Provenance: each value below was estimated by a machine-learned model emulating the named method, and none was calculated or measured. Some random noise has been added.

Density functional theory with estimated HSE06 puts the pair binding energy for germanium containing the Ca-on-Ge substitution and an interstitial Cu atom as nearest neighbours (remark: all defects neutral) at 2.55 eV.
Estimated HSE06 puts the neutral binding energy (referenced to the two isolated neutral defects, positive if pairing is favoured) for Nb on a host lattice site adjacent to a single Pd interstitial in Si (Fd-3m) at 1.7 eV.
[estimated HSE06] The defect binding energy (pair and separate parts all uncharged, positive means bound) for Si (Fd-3m) containing Cd on the Si sublattice and Ge at a site normally held by Si as nearest neighbours is 0.22 eV.
Evaluating the interstitial binding energy (relative to the existing neutral cluster and a distant neutral interstitial, positive if bound) for the O interstitial trapped by a vacancy decorated with four N on adjacent substitutional sites in silicon with estimated HSE06 gives about -1.66 eV.
Note on silicon containing the F interstitial attached to a cluster of four N substituted next to a vacancy: trapping energy (energy released when the neutral cluster binds one more neutral interstitial) with estimated HSE06 is 2.13 eV.
Here the defect binding energy (pair and separate parts all uncharged, positive means bound) for SiGe, ordered as zinc blende (the real alloy is random) containing In on the Si sublattice and Hf on the Si sublattice as nearest neighbours is given by estimated HSE06 as 0.4 eV.
Estimated HSE06 predicts the pair binding energy (energy of the isolated neutral defects minus that of the neutral pair) for SiGe, ordered as zinc blende (the real alloy is random) containing the Be_Ge substitutional defect and the In-on-Ge substitution as nearest neighbours to be about 0.4 eV.
We report the estimated HSE06 binding energy (cost of moving the two defects far apart, all species neutral) for Pd substituting for Ge next to the Ca-on-Si substitution in SiGe, ordered as zinc blende (the real alloy is random) as 1.8 eV.
For the Ba_Si substitutional defect and the Al_i defect in adjacent positions in the Si lattice, the neutral-pair binding energy at the estimated HSE06 level of theory is 2.92 eV.
If estimated HSE06 is used for the vacancy-centred S2BeV cluster in Si (Fd-3m), the resulting total binding energy (fully separated minus clustered, neutral charge states throughout) is about 7.4 eV.
In estimated HSE06, the pair stabilization energy (energy saved by combining two neutral defects into a neutral complex) associated with a complex of Au at an interstitial site and Hf substituting for Si at nearest-neighbour separation in SiGe, ordered as zinc blende (the real alloy is random) is 2.3 eV.
We consider the first-neighbour pair formed by Sn substituting for Si and interstitial Cu in SiGe (F-43m), for which the estimated HSE06 neutral-pair binding energy is 0.23 eV.
The estimated HSE06 prediction for the total cluster binding energy of a vacancy decorated with three Al and one S on adjacent substitutional sites in Ge (remark: all defects neutral) is 3.5 eV.
